Machine-learning estimates for real and hypothetical materials (not first-principles results)

Crystal	Space group	Case	Functional	Result
Rb₂Ge₂S₅	C2/c, #15	at T = 300 K	ML-r2SCAN+rVV10	lattice thermal conductivity at a grain size of 100 nm 0.380 W/m-K
PbNi₃₂Hg₁₅O₆₄	I4̄, #82	-	ML-r2SCAN+U	magnitude of the spin polarization at the Fermi level 58.6 %